AuFe2B4 (space group Immm) / ML-DFT-r2SCAN / cohesive energy of the solid: 5.32 eV/atom
tetragonal BiRh₄Mn₃ (space group I4/mmm, No. 139) / ML-DFT-r2SCAN / cohesive energy of the solid: 4.59 eV/atom
tetragonal Zn₂NiCo (space group I4/mmm, No. 139) / ML-DFT-r2SCAN / cohesive energy of the solid: 3.16 eV/atom
monoclinic RhInO₄ (space group P2₁/c, No. 14) / ML-DFT-r2SCAN / cohesive energy of the solid: 4.35 eV/atom